Every entry in this file is a machine-learned estimate of what the listed functional would return, not a calculated or measured result. Some random noise has been added.

With ML-predicted r2SCAN+rVV10, the relaxed separation work for Nb(110) bonded to YF3(010) (β-YF3 structure) with 8.4e14 O atoms per square centimetre in between (remark: this method failed a lab check: a work of adhesion's change between two substrates) is about 0.94 J/m².
For θ-Al2O3 with interstitial Na sitting right next to substitutional Cr on the Al site, the neutral complex binding energy expected from ML-predicted HSE06 is 1.2 eV.
For the best-site segregation energy (interface minus semiconductor interior) of the Cr_i defect where Pt (fcc) meets Si(111) (remark: an idealized interface), ML-predicted r2SCAN yields about -1.9 eV.
ML-predicted HSE06 predicts the complex binding energy (sum of the two neutral formation energies minus that of the neutral pair) for the first-neighbour pair formed by a single Cu interstitial and interstitial Cu in Ge (Fd-3m) to be 0.34 eV.
The table lists the ML-predicted HSE06 defect-pair binding energy for the N monovacancy and a single Mo atom replacing Al on neighbouring sites in AlN (P63mc) (remark: all defects neutral) as 1.52 eV.
Based on ML-predicted HSE06, the defect binding energy (pair and separate parts all uncharged, positive means bound) for the Ge vacancy and the Cr_i defect on neighbouring sites in SiGe is estimated at 2.8 eV.
In the case of an overlayer of Au(111) on Ti-ended aluminium diboride-type TiB2(0001) with C impurities at 1.4e15 cm⁻² at the buried interface (remark: not checked against measurements), the work of separation from ML-predicted r2SCAN is 0.84 J/m².
For Ta(110) on wurtzite-type BeO(11-20) with a sheet density of 8.2e14 O atoms per cm² where the two meet (remark: this method failed a lab check: a work of adhesion's change between two substrates), the relaxed film-substrate work of separation at the ML-predicted r2SCAN+rVV10 level of theory is 1.2 J/m².
In the case of substitutional C on the Si site sitting between the Ta film and the Si(001) surface (remark: an idealized interface), the segregation energy (final minus initial energy as the dopant leaves the semiconductor interior for the best interface site) from ML-predicted r2SCAN is -0.97 eV.
